Estimated by a model fitted to DFT

[estimated r2SCAN+rVV10] I4/mmm WSi2(101) on Pm-3m Ti3InN(100): work per unit area to separate the interface into two free surfaces = 3.4 J/m2
[estimated r2SCAN+rVV10] cubic CoO(100) with a rhombohedral Ti8C5(01-12) overlayer (remark: this method failed a lab check: work of separation): work per unit area to separate the interface into two free surfaces = 3.28 J/m2